Surrogate-model predictions for real and hypothetical materials (not simulated directly)

ML-r2SCAN+rVV10 with HSE06 band edges gives P_{S} in SSeSi (space group C2/m) (in the growth that favours it most) (remark: further charges may be stable) a formation energy with Fermi level in mid gap of 1.26 eV. ML-HSE06 gives V_{Sn} in Pt8Sn7Tb7UZr (space group F-43m) (remark: further charges may be stable; 4f levels left out) a transition level above valence band (+1/0) of 0.31 eV. ML-HSE06 predicts that C13Ca6MgO39Sr6 (space group R3) has a predicted band gap of 6.88 eV. ML-HSE06, on the structure from r2SCAN+U predicts that AsMnO7Re (space group C2221) has an electronic permittivity of 3.20.